Surrogate-model predictions

estimated r²SCAN+rVV10 predicts that MoB2(01-12) on Rb2PtCl6(111) (remark: this method failed a lab check: work of separation) has an ideal work of separation (W_sep) of 1.22 J m⁻².
estimated r²SCAN+rVV10 gives Sr2Nb5O9(001) on K2Te(110) (remark: this method failed a lab check: work of separation) an ideal work of separation (W_sep) of 0.65 J m⁻².
estimated r²SCAN+rVV10 predicts that Ti3O(10-10) on ErMg(111) has an ideal work of separation (W_sep) of 2.83 J m⁻².
estimated r²SCAN+rVV10 predicts that a Sr(001) coating on B-terminated YB2(0001) (remark: this method has passed no lab check, and failed one on pairs that react) has a separation work of 2.9 J m⁻².
estimated r²SCAN+rVV10 gives ScAl3(100) on TaC(100) an ideal work of separation (W_sep) of 1.89 J m⁻².
estimated r²SCAN+rVV10 gives YB2(10-10) on LiBr(110) (remark: this method failed a lab check: work of separation) an ideal work of separation (W_sep) of 0.71 J m⁻².
estimated r²SCAN+rVV10 predicts that P4/mmm BaNb4O6(001) on Pm-3m VTc(110) has an ideal work of separation (W_sep) of 1.97 J m⁻².
estimated r²SCAN+rVV10 predicts that FeP2(010) on AlF3(11-20) has an ideal work of separation (W_sep) of 0.49 J m⁻².